{"formula": "Y2Mg2Ca3", "sg": "Cmmm", "xc": "ML-DFT (r2SCAN)", "ωp,max [eV]": 3.08}
{"formula": "LaHfCu4", "sg": "C2/m", "xc": "ML-DFT (r2SCAN)", "ωp,max [eV]": 4.05}
{"formula": "YSc4Pd15", "sg": "P4/mmm", "xc": "ML-DFT (r2SCAN)", "ωp,max [eV]": 4.34}
{"formula": "RuIrTe4", "sg": "P2/m", "xc": "ML-DFT (r2SCAN)", "ωp,max [eV]": 3.64}
{"formula": "Mg6Al3Rh4Au2", "sg": "I-42m", "xc": "ML-DFT (r2SCAN)", "ωp,max [eV]": 4.86}
{"formula": "Ta2Mn3Zn4", "sg": "Cmcm", "xc": "ML-DFT (r2SCAN)", "ωp,max [eV]": 3.06}
{"formula": "Pd8ZnAl2", "sg": "C2/m", "xc": "ML-DFT (r2SCAN)", "ωp,max [eV]": 5.25}
{"formula": "La2RuAgAu", "sg": "P63mc", "xc": "ML-DFT (r2SCAN)", "ωp,max [eV]": 2.95}
{"formula": "Ca3SrMg8", "sg": "P-3", "xc": "ML-DFT (r2SCAN)", "ωp,max [eV]": 4.06}
{"formula": "Be6BiSb", "sg": "P4/mmm", "xc": "ML-DFT (r2SCAN)", "ωp,max [eV]": 6.00}
{"formula": "Ca2Pt3ZnSi4", "sg": "P-4m2", "xc": "ML-DFT (r2SCAN)", "ωp,max [eV]": 5.84}
{"formula": "Si4Pt2Zn", "sg": "C2/m", "xc": "ML-DFT (r2SCAN)", "ωp,max [eV]": 5.70}